# Neural-network predictions for possibly hypothetical materials

ML-r²SCAN run on amorphous In₀.₈₂Zn₀.₁₁Sn₀.₀₇Ox (remark: a learned potential made the glass) finished: dielectric constant κ (static) = 15.9
ML-r²SCAN run on amorphous Si58Al42 oxynitride with 67% N (remark: a learned potential made the glass) finished: dielectric constant κ (static) = 8.7
ML-r²SCAN run on amorphous Nb64N36 oxide (remark: a learned potential made the glass) finished: dielectric constant κ (static) = 21.3
ML-r²SCAN run on amorphous Sn₀.₀₈Ge₀.₂₉Se₀.₆₃ (remark: a learned potential made the glass) finished: dielectric constant κ (static) = 12.3
ML-r²SCAN run on amorphous Ta₀.₆₈Hf₀.₂₄Al₀.₀₈O₂.₃ (remark: a learned potential made the glass) finished: dielectric constant κ (static) = 17.1
ML-r²SCAN run on amorphous Sn₀.₆₆Ga₀.₁₈Hf₀.₁₆O₁.₉₁ (remark: a learned potential made the glass) finished: dielectric constant κ (static) = 14.8
ML-r²SCAN run on amorphous Ta₀.₅₇Al₀.₃₄Zn₀.₀₉O₂.₀₂₅ (remark: a learned potential made the glass) finished: dielectric constant κ (static) = 13.9
ML-r²SCAN run on La-doped Bi2O3 glass (18 cation % La) (remark: a learned potential made the glass) finished: dielectric constant κ (static) = 23.6
ML-r²SCAN run on amorphous In₀.₄Sn₀.₂₆W₀.₂₁Mg₀.₁₃O₁.₈₈ (remark: a learned potential made the glass) finished: dielectric constant κ (static) = 15.0
ML-r²SCAN run on amorphous Ga₀.₇₄B₀.₁₂Si₀.₀₇Mg₀.₀₇O₁.₅ (remark: a learned potential made the glass) finished: dielectric constant κ (static) = 9.7
ML-r²SCAN run on amorphous Zr₀.₈₂Nb₀.₁₈O₂.₀₉ (remark: a learned potential made the glass) finished: dielectric constant κ (static) = 24.3
ML-r²SCAN run on amorphous Si9Ge12Te65Se14 (remark: a learned potential made the glass) finished: dielectric constant κ (static) = 20.2
ML-r²SCAN run on amorphous Zr53Si27La20 oxide (remark: a learned potential made the glass) finished: dielectric constant κ (static) = 17.6
ML-r²SCAN run on amorphous Si₀.₄₉Ba₀.₄Sc₀.₁₁O₁.₅₄₅ (remark: a learned potential made the glass) finished: dielectric constant κ (static) = 10.5
ML-r²SCAN run on amorphous Si78Zr13B9 oxide (remark: a learned potential made the glass) finished: dielectric constant κ (static) = 4.76
ML-r²SCAN run on amorphous C74Al26 oxynitride with 44% N (remark: a learned potential made the glass) finished: dielectric constant κ (static) = 7.25